Estimated by a model fitted to DFT

With ML-predicted r2SCAN+rVV10, we obtain for the SiO2(100) (rutile type)/Sc(0001) interface (remark: this method failed a lab check: a work of adhesion's change between two substrates) a separation work of 2.06 J m-2.
Calculations on the WSi2(110)/MoO3(100) interface with ML-predicted r2SCAN+rVV10 (remark: this method failed a lab check: work of separation) yield an ideal work of separation (W_sep) of 1.73 J m-2.
With ML-predicted r2SCAN+rVV10, we obtain for the Nb3Si2(111)/Ti2AlN(0001) interface an ideal work of separation (W_sep) of 4.24 J m-2.
With ML-predicted r2SCAN+rVV10, we obtain for the cubic GaN(100)/BeO(11-20) interface an ideal work of separation (W_sep) of 2.76 J m-2.
With ML-predicted r2SCAN+rVV10, we obtain for the HoHg(100)/CaMoO4(001) interface (remark: this method failed a lab check: work of separation) an ideal work of separation (W_sep) of 2.76 J m-2.
Calculations on the NiB(010)/Mo(100) interface with ML-predicted r2SCAN+rVV10 yield an ideal work of separation (W_sep) of 3.95 J m-2.
Calculations on the Nb2GaC(0001)/InAs(111)A interface with ML-predicted r2SCAN+rVV10 (remark: this method failed a lab check: work of separation) yield an ideal work of separation (W_sep) of 3.17 J m-2.
Calculations on C2/m NbSb2(001) on I4/mmm TiAl3(101) with ML-predicted r2SCAN+rVV10 yield an ideal work of separation (W_sep) of 2.9 J m-2.
Calculations on the Si-terminated A15-type Mo3Si(110)/Tl(0001) interface with ML-predicted r2SCAN+rVV10 (remark: this method has passed no lab check, and failed one on pairs that react) yield a separation work of 1.32 J m-2.
Calculations on P42/mnm Ti2N(210) on P63/mmc Nb2AlC(0001) with ML-predicted r2SCAN+rVV10 yield an ideal work of separation (W_sep) of 4.67 J m-2.
Calculations on the AlF3(01-12)/SrCaSn(100) interface with ML-predicted r2SCAN+rVV10 yield an ideal work of separation (W_sep) of 0.65 J m-2.
Calculations on the PtCoO2(0001)/Cr(111) interface with ML-predicted r2SCAN+rVV10 yield an ideal work of separation (W_sep) of 5.62 J m-2.
With ML-predicted r2SCAN+rVV10, we obtain for the TiCoSb(110)/RbH(110) interface an ideal work of separation (W_sep) of 1.39 J m-2.
Calculations on the LaPt2(100)/ThN(100) interface with ML-predicted r2SCAN+rVV10 yield an ideal work of separation (W_sep) of 2.18 J m-2.
With ML-predicted r2SCAN+rVV10, we obtain for the NbSe3(001)/Pb(110) interface an ideal work of separation (W_sep) of 0.7 J m-2.
With ML-predicted r2SCAN+rVV10, we obtain for Pm-3m Ti3AlC(111) on P-3m1 SnSe2(0001) (remark: this method failed a lab check: work of separation) an ideal work of separation (W_sep) of 3.22 J m-2.